Machine-learning estimates for real and hypothetical materials (not calculations)

ML-r2SCAN run on ZnGa2As2S [Imm2] finished: bulk modulus B0 = 72 GPa
ML-r2SCAN with HSE06 band edges run on Pb5Zr3Ti2O15 [Cm], interstitial Ti (remark: further charges may be stable) finished: (0/1−) level relative to the valence band maximum = 3.33 eV
ML-r2SCAN run on MgIn19 [P4/mmm] (remark: without LO-TO splitting) finished: maximum zone-center phonon frequency (no LO-TO splitting) = 159 1/cm
ML-r2SCAN run on KBe2(HPO4)(PO4) [P2] finished: modulus of rigidity (G) = 43.7 GPa
ML-r2SCAN run on orthorhombic BNi(221) surface [Pmma, No. 51] finished: work function Φ = 5.19 eV
ML-HSE06 on a learned potential's paths run on tetragonal ZrPb₄Ge₃O₁₂ [I4mm, No. 107], V(Pb) migration, ion charge: 2, path: the easiest finished: E_mig = 2.89 eV
ML-r2SCAN+rVV10 with HSE06 band edges run on tetragonal Cd₂HgMgS₄ [I4̄2m, No. 121], F(S), under the most favorable growth conditions for the defect (remark: further charges may be stable) finished: energy of defect formation with the Fermi level at the gap centre = 1.29 eV
ML-r2SCAN run on tetragonal SnAlAg₂(110) surface [P4/mmm, No. 123] finished: surface energy per unit area = 0.51 J m⁻²
ML-r2SCAN+rVV10 with HSE06 band edges run on P63/mmc Sr(10-10) on R-3m MgCN2(01-12) (remark: this method failed a lab check) finished: n-type Schottky barrier height = 1.03 eV
ML-r2SCAN run on tetragonal ZrHfNa₂Cs₂O₁₂ [P4₂/mnm, No. 136] finished: electronic dielectric permittivity εel (r2SCAN meta-GGA) = 2.91
ML-HSE06 + spin-orbit coupling run on InAs/In₀.₃₇₅Ga₀.₆₂₅As₀.₅Sb₀.₅ (substrate: InP(001)) (remark: this method failed a lab check) finished: conduction band offset of In₀.₃₇₅Ga₀.₆₂₅As₀.₅Sb₀.₅ with respect to InAs = 0.50 eV
ML-r2SCAN run on orthorhombic Gd₃Ge₂O₈Br(101) surface [Ima2, No. 46] finished: IP = 6.13 eV